Rough figures, taken from calculations and perturbed at random

cubic yttrium oxide, calcium on the yttrium site adjacent to nitrogen on the oxygen site (Ca(Y)–N(O)) by approximate HSE06 -> double acceptor level (−/2−) above Ev 3.26 eV
beta-silicon nitride, magnesium on the silicon site adjacent to oxygen on the nitrogen site (Mg(Si)–O(N)) by approximate HSE06 -> acceptor level (0/−) above Ev 0.27 eV
quartz (silica) (P3221, No. 154), phosphorus on the silicon site adjacent to the silicon vacancy (P(Si)–V(Si)) by approximate HSE06 (remark: P_Si–v_Si(-1) has rearranged away from the named sites; the host may rearrange around P_Si–v_Si(-1)) -> acceptor level (0/−) above Ev 3.63 eV
diamond cubic silicon (Fd-3m, No. 227), antimony–vacancy pair (Sb(Si)–V(Si)) by approximate HSE06 (remark: at or just beyond a band edge in HSE06) -> double donor level (2+/+) above Ev 0.2 eV
rhombohedral LaAlO3 (R-3c), vacancy of La next to a vacancy of O by approximate HSE06 -> complex binding energy for V(La) (q = -3) + V(O) (q = +2) -> (V(La)-V(O)) (q = -1) (isolated defects minus complex) 1.2 eV
monoclinic zirconia, carbon on the oxygen site adjacent to lanthanum on the zirconium site (C(O)–La(Zr)) by approximate HSE06 -> complex binding energy for C(O) (q = +1) + La(Zr) (q = -1) -> (C(O)-La(Zr)) (q = 0) (isolated defects minus complex) 0.74 eV
wurtzite GaN (P63mc), Li on Ga's site next to P on N's site by approximate HSE06 (remark: Li_Ga–P_N can rearrange into a lower defect) -> complex binding energy for Li(Ga) (q = -1) + P(N) (q = 0) -> (Li(Ga)-P(N)) (q = -1) (isolated defects minus complex) 0.75 eV
zinc-blende aluminum arsenide, Ni(i) diffusion, neutral by approximate r²SCAN -> migration energy (Em) for three-dimensional transport 0.47 eV
anatase (titanium dioxide), yttrium on the titanium site adjacent to yttrium on the titanium site (Y(Ti)–Y(Ti)) by approximate HSE06 -> acceptor level (0/−) above Ev 0.96 eV
rutile germanium dioxide (P42/mnm, No. 136), nitrogen on the oxygen site adjacent to nitrogen on the oxygen site (N(O)–N(O)) by approximate HSE06 -> acceptor level (0/−) above Ev 2.12 eV
molybdenite (molybdenum disulfide) (P63/mmc, No. 194), niobium on the molybdenum site adjacent to the molybdenum vacancy (Nb(Mo)–V(Mo)) by approximate HSE06 -> acceptor level (0/−) above Ev -0.13 eV
zinc-blende gallium arsenide (F-43m, No. 216), nitrogen on the arsenic site adjacent to tin on the gallium site (N(As)–Sn(Ga)) by approximate HSE06 -> complex binding energy for N(As) (q = 0) + Sn(Ga) (q = +1) -> (N(As)-Sn(Ga)) (q = +1) (isolated defects minus complex) 0.05 eV
HfSiO4 (I41/amd), W migration by the interstitial mechanism, zircon-type, charge +2, unpaired electrons: 2 by approximate r²SCAN -> Em along [0 0 1] 1.51 eV
sphalerite-type cadmium telluride, sodium on the cadmium site adjacent to the cadmium vacancy (Na(Cd)–V(Cd)) by approximate HSE06 -> complex binding energy for Na(Cd) (q = -1) + V(Cd) (q = 0) -> (Na(Cd)-V(Cd)) (q = -1) (isolated defects minus complex) 0.57 eV
ordered ferroelectric HZO, Ge(i) diffusion, +4 charge state by approximate r²SCAN -> Em along [1 0 0] 2.18 eV
ordered zinc-blende GaInAs2, Ta(i) diffusion, +2 charge state, unpaired electrons: 1 by approximate r²SCAN (remark: The search reached its limit of time before it had tried every likely hop, so a lower path is likelier than usual) -> migration energy for two-dimensional diffusion in the (0 0 1) plane 1.1 eV
IGZO (P2/m, No. 10), silicon on the gallium site adjacent to an oxygen interstitial (Si(Ga)–O(i)), alloy with ordered site occupancy by approximate HSE06 -> complex binding energy for neutral pair from neutral constituents (isolated defects minus complex) 0.76 eV
4H-silicon carbide, fluorine on the carbon site adjacent to silicon on the carbon site (F(C)–Si(C)) by approximate HSE06 -> transition level (3+/+) above Ev 0.18 eV
HfO2 (Pca21), Sc on Hf's site next to a vacancy of O by approximate HSE06 -> complex binding energy for Sc(Hf) (q = -1) + V(O) (q = +2) -> (Sc(Hf)-V(O)) (q = +1) (isolated defects minus complex) 0.68 eV
cubic scandium oxide, zirconium on the scandium site adjacent to the oxygen vacancy (Zr(Sc)–V(O)) by approximate HSE06 (remark: at or just beyond a band edge in HSE06) -> triple acceptor level (2−/3−) below Ec -0.52 eV
wurtzite aluminum nitride, Br(i) diffusion, -1 charge state by approximate r²SCAN (remark: r2SCAN's barrier changed by +0.30 eV from the smaller supercell to the larger, so it may not be converged in the cell's size) -> migration energy for two-dimensional diffusion in the (0 0 1) plane 1.23 eV
alpha-alumina (R-3c, No. 167), gallium on the aluminum site adjacent to lanthanum on the aluminum site (Ga(Al)–La(Al)) by approximate HSE06 -> complex binding energy for EF = Ev + Eg/2 (isolated defects minus complex) -0.14 eV
2H-tungsten diselenide, chlorine on the selenium site adjacent to hydrogen in an interstitial position (Cl(Se)–H(i)) by approximate HSE06 -> donor level (+/0) above Ev 0.54 eV
rock-salt zirconium nitride, aluminum–vacancy pair moving on the zirconium sublattice by approximate r²SCAN (remark: The lowest form has the vacancy as far from the guest as the definition allows, so they may repel, and be kept together only by the definition) -> migration energy (Em) for three-dimensional transport 4.66 eV